Surrogate-model predictions

compound & symmetry & system & theory & result \\
\hline
monoclinic HfO$_{2}$ & P2$_{1}$/c & Ni-N pair ($\mathrm{Ni_{i}}$–$\mathrm{N_{i}}$) & ML-HSE06 & binding energy (positive if they attract) (N_i(-3) + Ni_i(0) → N_i–Ni_i(-3)) 0.75 eV \\
corundum (Al$_{2}$O$_{3}$) & - & Re-Cl pair (ReAl–ClO) & ML-predicted HSE06 & binding energy (positive if they attract) (Fermi level at the valence band's top) -1.59 eV \\